Estimates, from a fitted model

Columns: ML-estimated hardness [HV]; ML-estimated incompressibility [GPa]; ML-estimated mean atomic volume [Å³]; ML-estimated total thermal conductivity [W/(cm K)]
Mn₂.₁₅Zn₂.₅B₂Ir₂.₅ 707, 190, 12.2, 0.109
Ti0.9Mo0.1C 3200, 250, 10.4, 0.292
Y₃Cu₄Ge₄ 581, 100, 17.5, 0.242
Mo₃B₂ 2200, 310, 11.4, 0.405
Hf₀.₄V₀.₆B 2200, 230, 10.6, 0.473
Te₃HoO₄ 350, 59, 17.9, 0.058
Tm₀.₉₂Dy₀.₀₈ 64, 45, 30, 0.094
Eu₅Ge₄ 280, 44, 28, 0.0110
Lu₃Ga₅O₁₂ 1500, 180, 11.4, 0.074
Cd₃S₂Br₂ 78, 34, 26, 0.0093
Er5Sb4 340, 73, 27, 0.0384
RbB(HO)4 160, 26, 10.5, 0.0119
Ga₂Fe₈AgTeO₅ 667, 130, 12.7, 0.0426
Cr₄SiP₂ 1000, 140, 12.6, 0.0424
S7Sn2Yb2 320, 57, 23, 0.0115
AlAsSeF₄ 240, 21, 16.8, 0.0149